Machine-learning estimates, not calculations

| formula | method | remark | interfacial work of separation [J/m^2] |
|---|---|---|---|
| cubic La(100)/cubic LuS(100) junction | ML-r2SCAN+rVV10 | - | 1.82 |
| orthorhombic GeF$_2$(101)/hexagonal MoSe$_2$(0001) junction | ML-r2SCAN+rVV10 | - | 0.19 |
| monoclinic MoO$_2$(10$\bar{1}$)/tetragonal Sn(100) junction | ML-r2SCAN+rVV10 | - | 0.74 |
| cubic NbO(100)/hexagonal Zr(10$\bar{1}$0) junction | ML-r2SCAN+rVV10 | - | 3.4 |
| hexagonal TiSe(10$\bar{1}$0)/L21 Co$_2$FeAl(110) junction | ML-r2SCAN+rVV10 | - | 2.28 |
| hexagonal ScB$_2$(0001)/tetragonal SnO$_2$(101) junction | ML-r2SCAN+rVV10 | this method failed a lab check: work of separation | 5.8 |
| tetragonal Hf$_3$Si$_2$(100)/hexagonal Tm(10$\bar{1}$0) junction | ML-r2SCAN+rVV10 | - | 3.01 |
| trigonal HfS$_2$(0001)/orthorhombic SiS$_2$(100) junction | ML-r2SCAN+rVV10 | - | 0.16 |